Rough figures, taken from calculations and perturbed at random.

Our approximate HSE estimate of the Ec − ε(+/0) for Al on Ga's site next to Li on Zn's site in InGaZnO4 (P2/m, an ordered alloy) is 2.9 eV.
The approximate HSE result for the Ec − ε(2+/+) of the O–Al complex (O_i–Al_Ga) in beta-Ga2O3 (remark: the host may rearrange around Al_Ga–O_i(+2)) is about 3.22 eV.
The Ec − ε(6+/4+) obtained with approximate HSE for the N–N complex (N_O–N_O) in monoclinic HfO2 (P21/c) (remark: N_O–N_O(+6) may not be converged) is 5.07 eV.
The approximate HSE data give the Ec − ε(+/−) for Be on Si's site next to F on C's site in 4H-SiC (P63mc) as about 0.78 eV.
The approximate HSE value of the Ec − ε(+/0) for Ca on Al's site next to Si on Al's site in alpha-Al2O3 (R-3c) is 7.5 eV.
For Al on Hf's site next to C on O's site in HfZrO4 (Pc, an ordered alloy), the Ec − ε(0/3−) at the approximate HSE level of theory is about 2.17 eV.
With the approximate HSE functional, the Ec − ε(4+/2+) for the Si–C complex (Si_N–C_N) in beta-Si3N4 (P63/m) (remark: the host may rearrange around C_N–Si_N(+4); C_N–Si_N(+4) may not be converged; the host may rearrange around C_N–Si_N(+2)) works out to 5.84 eV.
With exchange and correlation described by approximate HSE, the Ec − ε(2+/+) for a substitutional Sn impurity at the Zn site in wurtzite ZnO is about 0.1 eV.
According to approximate HSE, the Ec − ε(3+/+) for the Sn–Ga complex (Sn_Zn–Ga_Zn) in B4 ZnO equals about 0.34 eV.
Approximate HSE predicts the Ec − ε(0/−) for Ca on Ga's site next to Fe on Ga's site in β-Ga2O3 (C2/m) to be 2.7 eV.
System: the vacancy–vacancy complex (V_Si–V_N) in beta-Si3N4 (remark: v_N–v_Si(-4) may not be converged; at or just beyond a band edge in HSE06); functional: approximate HSE; Ec − ε(3−/4−): about -0.10 eV.
